Surrogate-model predictions

[estimated HSE06] monoclinic HfO2 (space group P21/c), C on O's site next to P on Hf's site (remark: shallow levels aren't counted): (+5/+3) defect level above the top of the valence band = 2.21 eV